Predictions of a model fitted to DFT for known or invented materials (not calculations).

crystal  symmetry  case  method  remark  result
Sb12AlO20 (100) surface  #197  -  ML-r2SCAN+rVV10  -  specific surface energy 0.44 J/m²
crystalline AuRu/a-ZrO2 interface  -  -  ML-r²SCAN  a learned potential made the glass  unrelaxed W_sep 1.13 J/m²
Rb2CaPuCl8 (rubidium calcium plutonium chloride)  #10  -  ML-r2SCAN+rVV10  -  effective mass of electrons 23.3 mₑ
non-crystalline N61B39 (3.122 g/cc)  -  -  ML-r2SCAN+rVV10  a learned potential made the glass  elastic modulus 541 GPa
silver aluminate  #166  Ag vacancy migration, ion charge: 1, path: the easiest  ML-r2SCAN on a learned potential's paths  -  migration barrier E_m 0.64 eV
Ba3Ca9Al4O16F4  #89  -  ML-r²SCAN  -  bulk modulus 112 GPa
La6AsO12  #148  As–La antisite pair, charge: 0  ML-r²SCAN  -  formation energy of a close antisite pair 2.38 eV
crystalline OsW on amorphous SiO2  -  -  ML-r²SCAN  a learned potential made the glass  unrelaxed W_sep 1.51 J/m²
germanium disulfide  #122  Ag replacing Ge (AgGe)  ML-r2SCAN with HSE06 band edges  further charges may be stable  charge-state transition level (0/-1) referenced to the VBM 1.38 eV
YTaO4 (001)/Si (111) heterojunction  -  -  ML-r2SCAN+rVV10 with HSE06 band edges  -  valence band offset E_v(YTaO4) − E_v(Si) -4.21 eV
non-crystalline 42HfO2–39TiO2–19ZrO2 (mol%)  -  -  ML-r2SCAN+rVV10  a learned potential made the glass  density ρ 6.66 g/cm³
Sr2Nb2S7 (strontium niobium sulfide)  #12  -  ML-r²SCAN  -  effective mass of electrons 1.79 mₑ